Surrogate-model predictions for materials that may not exist (not first-principles results)

ML-r²SCAN+rVV10 with HSE06 band edges run on rhombohedral NaHF2 (01-12)/cubic CaO (100) finished: ΔE_v (NaHF2 relative to CaO) = -4.98 eV
ML-r²SCAN+rVV10 with HSE06 band edges run on P-3m1 CaCd2Sb2(10-11) on F-43m InP(100) finished: ΔE_v (CaCd2Sb2 relative to InP) = 0.87 eV
ML-r²SCAN+rVV10 with HSE06 band edges run on cubic C (100)/monoclinic ScAl3N4 (010) [wurtzite (11-20)] finished: ΔE_v (C relative to ScAl3N4) = 2.15 eV
ML-r²SCAN+rVV10 with HSE06 band edges run on rhombohedral Ba3W2O9 (11-20)/ilmenite-type CaSnO3 (0001) finished: ΔE_v (Ba3W2O9 relative to CaSnO3) = 0.49 eV
ML-r²SCAN+rVV10 with HSE06 band edges run on monoclinic TiS3 (001)/anti-Ruddlesden-Popper Ca4P2O (001) finished: ΔE_v (TiS3 relative to Ca4P2O) = -0.39 eV
ML-r²SCAN+rVV10 with HSE06 band edges run on hexagonal BeO (11-20)/cubic SrO (100) finished: ΔE_v (BeO relative to SrO) = -1.30 eV
ML-r²SCAN+rVV10 with HSE06 band edges run on antiperovskite Na3OCl (100)/orthorhombic Sr2Nb2O7 (010), coincidence cell 2 finished: ΔE_v (Na3OCl relative to Sr2Nb2O7) = 1.62 eV
ML-r²SCAN+rVV10 with HSE06 band edges run on orthorhombic Sc2Se3 (001)/trigonal Te (10-10) finished: ΔE_v (Sc2Se3 relative to Te) = -0.52 eV
ML-r²SCAN+rVV10 with HSE06 band edges run on trigonal ZrS2 (0001)/cubic GaAs (110) finished: ΔE_v (ZrS2 relative to GaAs) = -1.35 eV
ML-r²SCAN+rVV10 with HSE06 band edges run on cubic SrSe (100)/trigonal SrMg2N2 (10-11) finished: ΔE_v (SrSe relative to SrMg2N2) = -0.97 eV
ML-r²SCAN+rVV10 with HSE06 band edges run on cubic RbI (100)/monoclinic BaBiO3 (111) finished: ΔE_v (RbI relative to BaBiO3) = -1.49 eV
ML-r²SCAN+rVV10 with HSE06 band edges run on P63mc AlN(10-10) on P4mm PbTiO3(100) finished: ΔE_v (AlN relative to PbTiO3) = 0.18 eV